Calculated results with some random noise added

Formula & Symmetry & Case & Method & Result \\
\hline
monoclinic ZrO2 & - & C on the O site paired with Sc in place of one Zr atom & approximate HSE06 & binding energy associated with C_O(-2) + Sc_Zr(-1) → C_O–Sc_Zr(-3) -0.68 eV \\
zinc-blende GaAs & F-43m & Si substituting for As next to the Si-on-As substitution & approximate HSE06 & binding energy (positive if they attract) (Fermi level at mid-gap) -0.19 eV \\